# Estimates from a network trained on simulations for known or invented materials (not calculations)

[ML-DFT (r2SCAN)] Ba3InN3 (P21/c), temperature: 300: isotopically pure average lattice thermal conductivity at room temperature (r2SCAN, BTE) = 1.00 W/m·K
[ML-DFT (r2SCAN)] KNa7Ge4O8 (P-42m), at 300 K: κ_L (isotopically pure) = 1.35 W/m·K
[ML-r2SCAN+U] Ba2CuTeO6 (P-1), at 300 K: κ_L (isotopically pure) = 1.84 W/m·K
[ML-DFT (r2SCAN)] Na2H4TeO6 (C2/c): isotopically pure average lattice thermal conductivity at room temperature (r2SCAN, BTE) = 2.61 W/m·K
[ML-r2SCAN+U] Bi3MnO6 (Cmc21), at 300 K: κ_L (isotopically pure) = 1.19 W/m·K
[ML-DFT (r2SCAN)] Pa6NpN12 (R-3), temperature: 300: isotopically pure average lattice thermal conductivity at room temperature (r2SCAN, BTE) = 7.9 W/m·K
[ML-r2SCAN+rVV10] LaMg3Sb3 (R-3), at 300 K: κ_L (isotopically pure) = 3.8 W/m·K
[ML-r2SCAN+rVV10] CaInSbTe4 (P21/m): isotopically pure average lattice thermal conductivity at room temperature (r2SCAN, BTE) = 0.73 W/m·K
[ML-DFT (r2SCAN)] bismuth vanadate (BiVO4) (C2): isotopically pure average lattice thermal conductivity at room temperature (r2SCAN, BTE) = 1.26 W/m·K
[ML-DFT (r2SCAN)] La16Mg3Sn2As16 (C2221), temperature: 300: isotopically pure average lattice thermal conductivity at room temperature (r2SCAN, BTE) = 2.17 W/m·K
[ML-r2SCAN+U] CuNi9O10 (P-1), at 300 K: κ_L (isotopically pure) = 13.9 W/m·K
[ML-DFT (r2SCAN)] Cd2ScSbO6 (P21/c), temperature: 300: isotopically pure average lattice thermal conductivity at room temperature (r2SCAN, BTE) = 3.9 W/m·K